Estimates, from a fitted model

compound | ML-estimated lattice thermal conductivity [W/m·K]
Cd2Si0.96Ge0.04As4, 1.88
AlAs0.47Sb0.53, 26.5
Se0.3S0.7, 2.22
AgRhBaS3, 1.29
AgSe, 0.62
SrCsSb (F-43m), 0.83
BaAg2Te2, 0.498
CsYCdS2.25Se0.75 (Cmcm), 1.49
La0.34Lu0.66P, 5.8
SrGa2SiS6 (P1), 1.79
SrHgTe4Cu2, 0.61
Eu2CdSb2, 0.55
Ag2HgGeSe4 (I-42m), 0.264
ZrP2Au2, 3.17
Sc2EuCu5P5, 2.66
Pb0.86Sn0.14S, 0.86
GeGa3SbS7 (P-3m1), 2.11
Sr2.9Mg0.1GaSb3, 0.97
Na0.1InTe2Ag0.9, 0.56
Pt0.995Ir0.005B2, 23.9
Nb0.85Ru0.3Mg0.7Sb, 3.26
Cu0.01Bi1.84In0.16S3, 0.75
LaH5C4N4, 2.48
Sr0.846Ba0.094Ru4Sb12.07, 1.89